Estimates, from a fitted model

# ML-estimated shear modulus [GPa]; ML-estimated θ_D [K]; ML-estimated thermal conductivity [W/(m K)]
KSbBr3Cl 6.0 132 0.40
Cd5Cu6 31.6 252 120
Ho2Ni0.712Fe1.068In 38.5 249 5.3
Ca2AsF9 17.1 301 2.3
tetragonal Ni2.25Pd0.75W (I4/mmm) 101 371 29
DyNbGe 54 286 10
TiZn2H2O5 30.1 398 2.4
Au2F4O 15.5 189 1.9
K3NaV4H2O13 15.4 320 1.6
RbCl0.7F0.3 8.9 184 1.4
Sc0.04Bi3.96Te3 18.5 148 0.72
TiB1.77P0.2 209 1002 41
TiB1.9503O0.0197 262 1219 110
hexagonal SnCoS (P-62c) 63 383 3.7
CaH4TeO6 28.2 414 1.5
hexagonal SmCr3B2 (P6/mmm) 109 545 14
CoHoS2 42.5 299 2.5
ZnSnRh2 67 331 56
Tm4ZrGeC3 77 369 11
Sr0.9Ba0.1O 54 400 3.4
LaAl0.2Ni4.8 60 371 29
MoNbPt 95 325 18
Ca2Ti2Ir2S9 27.6 291 1.9
hexagonal MgTi2C (P63/mmc) 70 556 32
LaRh0.8Mn0.2O3 57 372 2.8
RbCs6Zr3ZnF21 13.6 214 0.9
Gd3TaPb2C2 41.8 218 9
PdBaF6 21.3 261 1.4
Sm2BaAl2O7 99 528 3.2
Pr0.85Y0.15B5.87 104 683 60
Zn2AsClO7 22.2 325 1.7
Tc0.08Re0.92O2 116 515 13